At the ML-r2SCAN meta-GGA level, a (111) slab of cesium praseodymium zinc telluride (CsPrZnTe3) in Cmcm (remark: 4f levels left out) shows a VBM depth below vacuum of 4.75 eV.